Read every value below as a machine-learned estimate of what the stated method would give, not as a calculation or measurement. Some random noise has been added.

We consider Pt(001) in contact with GaPO4(01-12) (berlinite structure) across an interface containing S impurities at 5.2e14 cm⁻² (remark: this method failed a lab check: a work of adhesion's change between two substrates), for which the ML-estimated r2SCAN+rVV10 relaxed work of separation (impurity left on the energetically preferred surface) is 0.06 J/m².
In this work, the relaxed work of separation (cost per unit area of detaching the film, with the impurity on the more favourable face) for a layer of AgMg(110) on a substrate of fluorite-type CoSi2(111) with O at 8.2 atoms per nm² sandwiched between them (remark: not checked against measurements) at the ML-estimated r2SCAN level is about 1.89 J/m².
Our ML-estimated r2SCAN+rVV10 estimate of the relaxed work of separation for the Ta(110)/rock salt-type HfC(001) junction incorporating a sheet density of 8.4e14 C atoms per cm² (remark: this method has passed no lab check, and failed one on pairs that react) is 3.4 J/m².
Question: For the Rh(111)/rutile-type IrO2(101) interface after the addition of C at a dose of 1.3e15 cm^-2 (remark: this method has passed no lab check, and failed one on pairs that react), what is the separation energy per unit area (after relaxation, impurity kept on the side that minimizes the energy) in ML-estimated r2SCAN+rVV10? Answer: 2.9 J/m².
What does ML-estimated r2SCAN give for the impurity-modified work of separation of a film of W(110) on AlF3(01-12) (rhombohedral trifluoride structure) with an amount of O equivalent to 0.20 ML at the interface (remark: not checked against measurements)? about 0.4 J/m2.
For Ce(001) on Zr-ended ZrB2(0001) (aluminium diboride structure) with B at 7.7 atoms per nm² where the two meet (remark: this method has passed no lab check, and failed one on pairs that react), the ML-estimated r2SCAN+rVV10 work of adhesion (energy per area to part the interface into relaxed surfaces, leaving the impurity where the energy is lower) is about 3.39 J/m2.
Applied to the Sn(100)/β-gallia-type Ga2O3(100) stack with a sheet density of 5.7e14 N atoms per cm² between the layers (remark: this method failed a lab check: a work of adhesion's change between two substrates), ML-estimated r2SCAN+rVV10 gives the relaxed interfacial work of separation as 0.4 J/m2.
Our ML-estimated r2SCAN+rVV10 estimate of the impurity-modified work of separation for Mo(110) in contact with rock salt-type ZrN(110) across an interface containing 6.8 Cl atoms per square nanometre (remark: this method has passed no lab check, and failed one on pairs that react) is 0.79 J/m².
For a system consisting of the Ru(0001)/baddeleyite-type ZrO2(-111) junction incorporating C at 4.5 atoms per nm² (remark: this method failed a lab check: a work of adhesion's change between two substrates), the ML-estimated r2SCAN+rVV10 relaxed film-substrate work of separation is 1.4 J/m².
For W(110) on SiO2(111) (α-cristobalite structure) with P at an areal density of 2.9 nm^-2 trapped beneath the film (remark: not checked against measurements), the relaxed work of separation at the ML-estimated r2SCAN level of theory is about 0.1 J/m2.
According to ML-estimated r2SCAN, the relaxed work of separation (impurity left on the energetically preferred surface) for Ti(0001) on VSi-ended V3Si(001) (A15 structure) with F at a dose of 3.7e14 cm^-2 between them (remark: not checked against measurements) equals about 2.7 J/m².
Modelling Pb(001) on Mo2C(111) (ζ-Fe2N structure) with an amount of S equivalent to 0.33 ML trapped beneath the film (remark: this method has passed no lab check, and failed one on pairs that react) with ML-estimated r2SCAN+rVV10, one finds that the relaxed work of adhesion is 1.18 J/m2.
The short answer is that the ML-estimated r2SCAN relaxed adhesion energy (work per area to split the interface, minimized over which surface keeps the impurity) for RuAl(110) on Sr-ended orthorhombic perovskite-type SrHfO3(101) with N at 2/3 monolayer coverage between them (remark: not checked against measurements) is 0.5 J/m².
With exchange and correlation described by ML-estimated r2SCAN+rVV10, the film-substrate work of separation (including relaxation, with the impurity remaining on the surface where it is more stable) for Ag(111) bonded to Hf-ended aluminium diboride-type HfB2(0001) with 1.2e15 atoms/cm² of C in between (remark: this method has passed no lab check, and failed one on pairs that react) is about 1.8 J/m².
In ML-estimated r2SCAN+rVV10, the relaxed separation energy per unit area associated with Pd(111) on ZnO(11-20) (wurtzite structure) with O at 0.15 monolayer coverage where the two meet (remark: this method failed a lab check: a work of adhesion's change between two substrates) is 1.3 J/m².
ML-estimated r2SCAN puts the interfacial work of separation for the interface between Rh(111) and rock salt-type LiF(110) containing O at a dose of 9.0e14 cm^-2 (remark: not checked against measurements) at 0.2 J/m2.
Going by ML-estimated r2SCAN+rVV10, the work of separation for a film of In(101) on HfC(001) (rock salt structure) with an amount of N equivalent to 0.50 ML at the interface (remark: this method has passed no lab check, and failed one on pairs that react) should be 1.5 J/m².
